At the ML-r²SCAN level, PbMg₇Zn₅₆O₆₄ (Cm) shows an electron band mass of 0.30 m_0.
At the ML-DD-RSH-CAM level, F_{Se} in SiSeS (C2/m) (remark: further charges may be stable) shows a trap level Et − Ev (0/-) of 3.04 eV.
At the ML-r2SCAN+rVV10 level, Tl₂OsI₂Cl₄ (C2/m) shows an electron band mass of 4.6 m_0.
According to ML-r2SCAN+rVV10, Ag(NH₃)I (I4₁/a) (remark: without LO-TO splitting) has a highest phonon wavenumber at q = 0 (without LO–TO splitting) of 3475 cm-1.
At the ML-r²SCAN level, AlTiTaO6 (P42nm) shows a static εr of 42.2.
At the ML-r2SCAN+U+rVV10 level, Fr₂WBr₆ (Fm3̄m) shows a valence-band hole effective mass of 4.6 m_0.
At the ML-r2SCAN+rVV10 with HSE06 band edges level, cubic RuS₂(100) deposited on monoclinic La₂Si₂O₇(011) shows a band offset VBM(film) − VBM(substrate) of 0.40 eV.
At the ML-HSE level, amorphous Ti43Se37Y20 oxide (remark: a learned potential made the glass) shows a predicted band gap (tail states included) of 4.08 eV.
At the ML-HSE06 with spin–orbit coupling level, Ge₀.₈₇₅Sn₀.₁₂₅/Si₀.₅₃₁₂₅Ge₀.₄₆₈₇₅ on a (001) GaAs substrate (remark: this method failed a lab check) shows a band offset VBM(first layer) − VBM(second layer) of 0.63 eV.
According to ML-HSE06 with spin–orbit coupling, CdSe/AlAs0.3125Sb0.6875 on InP(001) (remark: this method failed a lab check) has a band offset CBM(second layer) − CBM(first layer) of 1.10 eV.
According to an ML model of a learned potential, germanium scandium aluminum yttrium oxynitride glass (Ge₀.₃₅Sc₀.₃₃Al₀.₂₃Y₀.₀₉O₁.₅₂₉N₀.₀₉₈) has a density of 3.84 g/cm³.
According to ML-r2SCAN and r2SCAN+rVV10, BaSc₂F₈ (C2) has a static εr of 9.9.
According to ML-r2SCAN+rVV10, Zn₀.₅₇Ti₀.₃Ga₀.₁₃Ox glass (remark: a learned potential made the glass) has a Young's modulus E of 100 GPa.
At the ML-r2SCAN, quasi-harmonic to first order level, Y₃Ni₆P₂ (Im3̄m) shows an αV/3 at 300 K (r2SCAN) of 12.8 ppm/K.
According to ML-r2SCAN with HSE06's shift, aluminum zirconium lanthanum oxynitride glass (Al₀.₆₂Zr₀.₂₇La₀.₁₁O₀.₆₇N₀.₆₄₃) (remark: a learned potential made the glass; this method failed a lab check) has a predicted optical gap E_opt from Tauc extrapolation of 3.69 eV.
At the ML-r2SCAN+rVV10 with HSE06 band edges level, Co on Mo's site in WMoS4 (Amm2) (in the growth that favours it most) (remark: further charges may be stable) shows a midgap formation energy of 2.42 eV.
According to ML-r2SCAN+U, Mg₂V₃O₈ (Cmc2₁) has an electron band mass of 5.8 m_0.
At the ML-RPBE level, the (010) facet of RuPtO₄ (Cmmm) shows an energy of adsorption of OH (GGA-RPBE) of 0.49 eV.
According to ML-BEEF-vdW, on RPBE's structures, the (101) facet of TbFeSi (P4/nmm) has an OOH adsorption energy (BEEF-vdW) of 1.72 eV.
At the ML model of the study of adsorption in HSE06+D4 (starting from r2SCAN's structures) level, the (001) facet of Sc₄Hf₁₁NbN₁₆ (P4/mmm) shows a ΔE_ads of H (HSE06-D4) of -0.58 eV.
According to ML-HSE, amorphous Ge16S72Si12 (remark: a learned potential made the glass) has a predicted bandgap energy with band tails omitted of 3.21 eV.
According to ML-r²SCAN, amorphous Mg60La30As10 oxide (remark: a learned potential made the glass) has a ΔE_form of -2.99 eV per atom.
According to ML-r2SCAN+rVV10, BaSrSCu (R3m) has a rigidity modulus of 14.1 GPa.
According to ML-r²SCAN, Cr3Si on InGaAs2(001) has a specific interface energy γi of 1.98 J/m2.